Learned estimates of DFT results for possibly hypothetical materials.

We ran ML-r²SCAN+rVV10 on the (012) surface of SrBiSe2F (space group P1) and found that its surface formation energy is 0.48 J m⁻².
When C on As's site in Ca2MgAs2 (space group Cmc21) is calculated with ML-r²SCAN+rVV10 with HSE06 band edges (remark: further charges may be stable), the acceptor ionization energy (0/1−) is 0.49 eV.
We ran ML-r²SCAN+rVV10 on two-layer AgInTe2Se6 (remark: this method failed a lab check) and found that its interlayer separation energy is 0.343 J m⁻².
We ran ML-r²SCAN with HSE06's shift on glassy 30.7Ga2O3·30.1SiO2·27.5SnO2·11.8ZnO (remark: a learned potential made the glass; this method failed a lab check) and found that its estimated Eg (Tauc) is 3.36 eV.
We ran ML-r²SCAN+rVV10 on orthorhombic Ba2Pd3Bi5 (space group Ibam, #72) and found that its formation energy per atom is -0.62 eV atom⁻¹.
When a CdSe/AlSb heterostructure, coherently strained to (110)-oriented InAs is calculated with ML-HSE06 + spin-orbit coupling (remark: this method failed a lab check), the valence band offset ΔEv (positive if lower in AlSb) is -1.27 eV.
When rhombohedral Gd7ScSi6O24 (space group R3, #146) is calculated with ML-r²SCAN, the electron band mass is 33 m₀.
When half-Heusler NbFeSb(110) with an orthorhombic Rb2Se3(110) overlayer is calculated with ML-r²SCAN+rVV10 (remark: this method failed a lab check), the work of interfacial separation is 1.41 J m⁻².
We ran ML-r²SCAN on the cubic Mg2Lu2O7(110) surface (space group Fd-3m, #227) and found that its ionization energy is 4.89 eV.
We ran ML-r²SCAN+rVV10 on triclinic C16H14O4S2 (space group P-1, #2) (300 K) and found that its isotopically pure κph is 1.73 W/m-K.
We ran ML-r²SCAN+rVV10 on a neutral vacancy on the Ag sublattice in tetragonal Ag2MgGeTe4 (space group I-4, #82) (μ_Ag at the Ag-rich limit) and found that its formation energy E_f is 0.46 eV.
When V(110) on GaPO4(01−12) (berlinite structure) is calculated with ML-r²SCAN+rVV10 with HSE06 band edges, the electron injection barrier is 2.31 eV.
When triclinic KMg6Bi12Ir4Ru4 (space group P1, #1) is calculated with ML-r²SCAN, from the Fermi surface, the average plasma frequency ωp is 1.82 eV.
We ran ML-r²SCAN+rVV10 with HSE06 band edges on an orthorhombic YGe(010) contact on tetragonal InGaSb2(100) [zincblende (110)] (remark: this method failed a lab check) and found that its electron injection barrier is 0.11 eV.
We ran ML-r²SCAN on the a-SiO2/a-HfO2 heterostructure with a ternary oxide interlayer of 75 cation% Rb and 25 cation% Ca (remark: a learned potential made the glass; this method failed a lab check; the HfO2 is largely crystalline) and found that its threshold-voltage change (ΔVTH) is -1.921 V.
We ran ML-r²SCAN+rVV10 with HSE06 band edges on single-layer WS2 supported on Ni(110) (remark: this method failed a lab check) and found that its electron injection barrier is 0.81 eV.